Estimates for ideal, clean interfaces

ML-estimated r2SCAN+rVV10 predicts that orthorhombic Nb₂B₃(010) covered by antifluorite Ir₂P(110) has a work of separation of 4.48 J m-2.

ML-estimated r2SCAN+rVV10 gives Im-3m Ra(110) on Pm-3m TiRu(111) a work of separation of 2.06 J m-2.

ML-estimated r2SCAN+rVV10 predicts that the rock salt-structured SrO(110)–Ag(111) interface (remark: this method failed a lab check: a work of adhesion's change between two substrates) has a work of separation of 1.02 J m-2.

ML-estimated r2SCAN+rVV10 predicts that cubic RbAu(110) covered by hexagonal BaAgSb(10-10) has a work of separation of 0.6 J m-2.

ML-estimated r2SCAN+rVV10 predicts that the lithium niobate-structured LiTaO₃(11−20)–Ce(001) interface (remark: this method failed a lab check: a work of adhesion's change between two substrates) has a work of separation of 1.98 J m-2.

ML-estimated r2SCAN+rVV10 gives orthorhombic perovskite NdRhO₃(100) covered by orthorhombic Ru₄Si₃(001) (remark: this method failed a lab check: work of separation) a work of separation of 3.17 J m-2.

ML-estimated r2SCAN+rVV10 predicts that the Nb-terminated aluminium diboride-structured NbB₂(0001)–Nb(110) interface (remark: this method has passed no lab check, and failed one on pairs that react) has a work of separation of 5.19 J m-2.

ML-estimated r2SCAN+rVV10 predicts that hexagonal CdS(10-10) covered by cubic Rb₂SnCl₆(111) has a work of separation of 0.26 J m-2.

ML-estimated r2SCAN+rVV10 predicts that tetragonal SnF₄(001) covered by cubic ScAl₃(100) (remark: this method failed a lab check: work of separation) has a work of separation of 2.96 J m-2.

ML-estimated r2SCAN+rVV10 gives B2 TmTl(100) covered by orthorhombic IrSi(101) a work of separation of 3.56 J m-2.

ML-estimated r2SCAN+rVV10 predicts that cubic MgTe₂(100) covered by monoclinic Zn₃Mo₂O₉(101) has a work of separation of 0.56 J m-2.

ML-estimated r2SCAN+rVV10 gives Pm-3n Mo3Ge(111) on Fm-3m DyH2(111) a work of separation of 2.74 J m-2.